A fitted model's guesses for real and hypothetical materials (not simulated directly).

Pa3ScNpLu3O16 (Fdd2, orthorhombic), interstitial H atom (H(i))
functional: ML-r2SCAN with HSE06 band edges
remark: further charges may be stable
transition level above valence band (0/-1): 2.85 eV

hafnium yttrium tantalum oxide glass (Hf0.69Y0.19Ta0.12O1.965)
functional: ML-r2SCAN with HSE06's shift
remark: a learned potential made the glass; this method failed a lab check
estimated Tauc gap: 5.14 eV

ZnBeP2 (I-43m, cubic), (100)-oriented surface, from the bulk band edges
functional: ML-r2SCAN+rVV10
ionization energy: 5.12 eV

Cu3Tb7Te12 (P31m, trigonal)
functional: ML-GW (G₀W₀@r2SCAN)
remark: 4f levels left out
estimated band gap: 1.15 eV

Nb14MoGa (P4/mmm), (112) surface
functional: ML-r2SCAN
work function: 4.49 eV

Ga5Ti2Y3La10N5 (P4/mmm, tetragonal)
functional: ML-r2SCAN, quasi-harmonic to first order
mean linear thermal expansion at 300 K by r2SCAN: 9.4 10⁻⁶/K

Fm-3m Al(111) on P4/nmm BiOCl(001)
functional: ML-r2SCAN+rVV10
remark: this method failed a lab check
work of separation: 0.28 J/m²

CuLuS2 (P3m1, trigonal)
functional: ML-DD-r2SCANH with spin-orbit coupling
estimated band gap: 2.48 eV